These calculated values have been blurred a little, so none is exact

approximate HSE06 hybrid DFT predicts that O on C's site next to O on C's site in 4H-SiC in P63mc (remark: O_C–O_C(+4) may not be converged) has a complex binding energy for O$_{\mathrm{C}}^{••}$ + O$_{\mathrm{C}}^{••}$ → (O$_{\mathrm{C}}$–O$_{\mathrm{C}}$)$^{••••}$ (positive = bound) of -1.49 eV. approximate HSE06 hybrid DFT predicts that As on Si's site next to Sn on Si's site in alpha-quartz SiO2 in P3221 has a complex binding energy for As$_{\mathrm{Si}}^{•}$ + Sn$_{\mathrm{Si}}^{×}$ → (As$_{\mathrm{Si}}$–Sn$_{\mathrm{Si}}$)$^{•}$ (positive = bound) of 0.81 eV. approximate HSE06 hybrid DFT predicts that the Zn$_{\mathrm{Al}}$-S$_{\mathrm{N}}$ associate in wurtzite aluminium nitride has a complex binding energy for S$_{\mathrm{N}}^{•}$ + Zn$_{\mathrm{Al}}^{×}$ → (S$_{\mathrm{N}}$–Zn$_{\mathrm{Al}}$)$^{•}$ (positive = bound) of 0.45 eV. approximate HSE06 hybrid DFT predicts that the Na$_{\mathrm{Zn}}$-N$_{\mathrm{O}}$ associate in B4 zinc monoxide (remark: N_O–Na_Zn(+4) may not be converged; the host may rearrange around N_O(+3); a level of Na_Zn may be missing) has a complex binding energy for N$_{\mathrm{O}}^{•••}$ + Na$_{\mathrm{Zn}}$′ + 2 h⁺ → (N$_{\mathrm{O}}$–Na$_{\mathrm{Zn}}$)$^{••••}$ (positive = bound) of 2.93 eV. approximate HSE06 hybrid DFT gives the Y$_{\mathrm{Hf}}$-La$_{\mathrm{Zr}}$ associate in monoclinic ordered Hf$_{0.5}$Zr$_{0.5}$O$_{2}$ in Pc (ordered alloy structure) a complex binding energy for neutral pair from neutral constituents (positive = bound) of 1.3 eV. approximate HSE06 hybrid DFT predicts that the F$_{\mathrm{O}}$-B$_{\mathrm{Si}}$ associate in sinoite (disilicon dinitride oxide) has a complex binding energy for B$_{\mathrm{Si}}$′ + F$_{\mathrm{O}}^{•}$ → (B$_{\mathrm{Si}}$–F$_{\mathrm{O}}$)$^{×}$ (positive = bound) of 2.11 eV. approximate HSE06 hybrid DFT predicts that the N$_{\mathrm{i}}$-S$_{\mathrm{N}}$ associate in wurtzite gallium mononitride has a complex binding energy for S$_{\mathrm{N}}^{•}$ + N$_{\mathrm{i}}$′ → (S$_{\mathrm{N}}$–N$_{\mathrm{i}}$)$^{×}$ (positive = bound) of 0.75 eV. approximate HSE06 hybrid DFT gives the Ta$_{\mathrm{Hf}}$-Lu$_{\mathrm{Hf}}$ associate in baddeleyite-type hafnium(IV) oxide a complex binding energy for Lu$_{\mathrm{Hf}}$′ + Ta$_{\mathrm{Hf}}^{×}$ → (Lu$_{\mathrm{Hf}}$–Ta$_{\mathrm{Hf}}$)′ (positive = bound) of 0.72 eV. approximate HSE06 hybrid DFT predicts that the Vac$_{\mathrm{Si}}$-Vac$_{\mathrm{O}}$ associate in zircon-type hafnium(IV) silicate (remark: v_O–v_Si can rearrange into a lower defect; v_Si(0) can rearrange into a lower defect; v_Si can rearrange into a lower defect) has a complex binding energy for neutral pair from neutral constituents (positive = bound) of 6.46 eV. approximate HSE06 hybrid DFT gives the N$_{\mathrm{i}}$-S$_{\mathrm{Si}}$ associate in diamond cubic elemental silicon a complex binding energy for n-type limit, E$_{F}$ = E$_{c}$ (positive = bound) of 1.21 eV. approximate HSE06 hybrid DFT gives the Zn$_{\mathrm{In}}$-Si$_{\mathrm{In}}$ associate in cubic diindium trioxide a complex binding energy for Si$_{\mathrm{In}}^{•}$ + Zn$_{\mathrm{In}}^{×}$ → (Si$_{\mathrm{In}}$–Zn$_{\mathrm{In}}$)$^{•}$ (positive = bound) of 0.29 eV. approximate HSE06 hybrid DFT predicts that the O$_{\mathrm{S}}$-C$_{\mathrm{S}}$ associate in 2H-moly disulfide (remark: C_S–O_S(0) has its parts in two layers) has a complex binding energy for C$_{\mathrm{S}}^{×}$ + O$_{\mathrm{S}}^{×}$ → (C$_{\mathrm{S}}$–O$_{\mathrm{S}}$)$^{×}$ (positive = bound) of 0.14 eV. approximate HSE06 hybrid DFT predicts that the Cl$_{\mathrm{O}}$-Cl$_{\mathrm{O}}$ associate in alpha-aluminum(III) oxide (remark: the host may rearrange around Cl_O(-1)) has a complex binding energy for Cl$_{\mathrm{O}}$′ + Cl$_{\mathrm{O}}^{•}$ → (Cl$_{\mathrm{O}}$–Cl$_{\mathrm{O}}$)$^{×}$ (positive = bound) of 1.35 eV. approximate HSE06 hybrid DFT predicts that La on Zr's site next to La on Zr's site in ZrSiO4 in I41/amd has a complex binding energy for La$_{\mathrm{Zr}}^{•}$ + La$_{\mathrm{Zr}}^{•}$ → (La$_{\mathrm{Zr}}$–La$_{\mathrm{Zr}}$)$^{••}$ (positive = bound) of 0.44 eV. approximate HSE06 hybrid DFT gives the Vac$_{\mathrm{Ga}}$-Li$_{\mathrm{Zn}}$ associate in monoclinic indium gallium zinc oxide in P2/m (ordered alloy structure) (remark: Li_Zn–v_Ga(0) can rearrange into a lower defect; Li_Zn–v_Ga can rearrange into a lower defect; the host may rearrange around v_Ga(0); v_Ga can rearrange into a lower defect) a complex binding energy for Li$_{\mathrm{Zn}}^{×}$ + Vac$_{\mathrm{Ga}}^{×}$ → (Li$_{\mathrm{Zn}}$–Vac$_{\mathrm{Ga}}$)$^{×}$ (positive = bound) of 1.28 eV. approximate HSE06 hybrid DFT gives the H$_{\mathrm{i}}$-Ge$_{\mathrm{Y}}$ associate in cubic yttrium sesquioxide a complex binding energy for neutral pair from neutral constituents (positive = bound) of 3.25 eV. approximate HSE06 hybrid DFT predicts that the H$_{\mathrm{i}}$-H$_{\mathrm{i}}$ associate in zinc-blende ZnTe has a complex binding energy for E$_{F}$ = E$_{v}$ + E$_{g}$/2 (positive = bound) of 2.6 eV. approximate HSE06 hybrid DFT gives the S$_{\mathrm{O}}$-Mg$_{\mathrm{Ga}}$ associate in beta-gallium sesquioxide in C2/m a complex binding energy for Mg$_{\mathrm{Ga}}$′ + S$_{\mathrm{O}}^{×}$ → (Mg$_{\mathrm{Ga}}$–S$_{\mathrm{O}}$)′ (positive = bound) of -0.45 eV. approximate HSE06 hybrid DFT predicts that the Nb$_{\mathrm{Zr}}$-C$_{\mathrm{O}}$ associate in monoclinic zirconium(IV) oxide (remark: the host may rearrange around C_O–Nb_Zr(+5); C_O–Nb_Zr(+5) may not be converged; the host may rearrange around C_O(+4)) has a complex binding energy for C$_{\mathrm{O}}^{••••}$ + Nb$_{\mathrm{Zr}}^{•}$ → (C$_{\mathrm{O}}$–Nb$_{\mathrm{Zr}}$)$^{•••••}$ (positive = bound) of -0.17 eV. approximate HSE06 hybrid DFT gives the C$_{\mathrm{Si}}$-B$_{\mathrm{Si}}$ associate in beta-trisilicon tetranitride a complex binding energy for B$_{\mathrm{Si}}^{×}$ + C$_{\mathrm{Si}}^{×}$ → (B$_{\mathrm{Si}}$–C$_{\mathrm{Si}}$)$^{×}$ (positive = bound) of 0.22 eV. approximate HSE06 hybrid DFT predicts that N on S's site next to O on S's site in 2H-WS2 in P63/mmc (remark: N_S–O_S(0) has its parts in two layers) has a complex binding energy for N$_{\mathrm{S}}^{×}$ + O$_{\mathrm{S}}^{×}$ → (N$_{\mathrm{S}}$–O$_{\mathrm{S}}$)$^{×}$ (positive = bound) of 0.04 eV. approximate HSE06 hybrid DFT gives the H$_{\mathrm{i}}$-Vac$_{\mathrm{Sc}}$ associate in C-type scandium sesquioxide (remark: the host may rearrange around v_Sc–H_i(+2); the host may rearrange around v_Sc(+1)) a complex binding energy for Vac$_{\mathrm{Sc}}^{•}$ + H$_{\mathrm{i}}^{•}$ → (Vac$_{\mathrm{Sc}}$–H$_{\mathrm{i}}$)$^{••}$ (positive = bound) of 1.23 eV. approximate HSE06 hybrid DFT gives the Y$_{\mathrm{Ca}}$-O$_{\mathrm{F}}$ associate in alpha-calcium difluoride a complex binding energy for O$_{\mathrm{F}}$′ + Y$_{\mathrm{Ca}}^{•}$ → (O$_{\mathrm{F}}$–Y$_{\mathrm{Ca}}$)$^{×}$ (positive = bound) of 1.68 eV. approximate HSE06 hybrid DFT predicts that Be on In's site next to Zn on In's site in zinc-blende InP in F-43m (remark: the host may rearrange around Be_In–Zn_In(0)) has a complex binding energy for Be$_{\mathrm{In}}$′ + Zn$_{\mathrm{In}}$′ + 2 h⁺ → (Be$_{\mathrm{In}}$–Zn$_{\mathrm{In}}$)$^{×}$ (positive = bound) of 0.26 eV. approximate HSE06 hybrid DFT predicts that Li on Be's site next to a vacancy of O in wurtzite BeO in P63mc has a complex binding energy for Li$_{\mathrm{Be}}$′ + Vac$_{\mathrm{O}}^{•}$ → (Li$_{\mathrm{Be}}$–Vac$_{\mathrm{O}}$)$^{×}$ (positive = bound) of 1.26 eV. approximate HSE06 hybrid DFT gives the Y$_{\mathrm{Ti}}$-Nb$_{\mathrm{Ti}}$ associate in anatase titanium(IV) oxide in I4$_{1}$/amd a complex binding energy for neutral pair from neutral constituents (positive = bound) of 2.41 eV. approximate HSE06 hybrid DFT predicts that the Hf$_{\mathrm{Ge}}$-F$_{\mathrm{O}}$ associate in quartz-type germanium(IV) oxide (remark: F_O–Hf_Ge(-1) has rearranged away from the named sites) has a complex binding energy for F$_{\mathrm{O}}$′ + Hf$_{\mathrm{Ge}}^{×}$ → (F$_{\mathrm{O}}$–Hf$_{\mathrm{Ge}}$)′ (positive = bound) of 0.59 eV.